monoclinic La12Co5Mo in C2/m; ML-r²SCAN+rVV10; free-carrier plasma frequency 2.45 eV
hexagonal BaGeMoO6 in P-6c2, neutral point defect V(Mo), Mo-rich; ML-r2SCAN meta-GGA; defect formation energy 13.19 eV
tetragonal N2Si in I4/mmm; ML-r2SCAN meta-GGA; estimated band gap Eg 2.85 eV
cubic Na4BaPd3F12 in Im-3; ML-r2SCAN meta-GGA; effective mass of a hole (m*h) 25.4 m₀